Surrogate-model predictions

ML-predicted r2SCAN predicts that the interstitial Ti atom [0] in HfO2 (polar orthorhombic) has an activation energy for migration of 2.28 eV.

ML-estimated HSE06 predicts that C substituting for Ti paired with S at a site normally held by O at nearest-neighbour distance in rutile TiO2 (space group P42/mnm) (remark: shallow levels aren't counted) has a transition level for +4/+2 relative to the VBM of 1.59 eV.

estimated HSE06 gives one Cu atom in an interstitial position with a single K interstitial as its nearest neighbour in α-Al2O3 a binding energy for all-neutral constituents of 2.57 eV.

ML-HSE06 predicts that an interstitial N atom adjacent to Cr at an interstitial site in diamond cubic Si has a fixed-charge binding energy for Cr_i(+1) + N_i(-1) → Cr_i–N_i(0) of 1.89 eV.

ML-estimated HSE06 gives the Ge_W-Sb_W complex in 2H-WSe2 a binding energy (positive if they attract) (Ge_W(-1) + Sb_W(-1) → Ge_W–Sb_W(-2)) of -0.4 eV.

ML-HSE06 predicts that Nb at an Al site next to an extra, interstitial Cr atom in wurtzite AlN has a binding energy of the 0 complex of 1.36 eV.

ML-HSE06 gives a N atom at an interstitial site beside Al substituting for Mo in 2H-MoS2 (space group P63/mmc) (remark: shallow levels aren't counted) a -1/-2 charge-state transition energy above the VBM of 0.78 eV.

ML-estimated HSE06 gives a complex of substitutional W on the Sc site and one Hf atom in place of a host Sc atom at nearest-neighbour separation in C-type Sc2O3 (remark: shallow levels aren't counted) a ε(+2/+1) referenced to the valence band edge of 4.44 eV.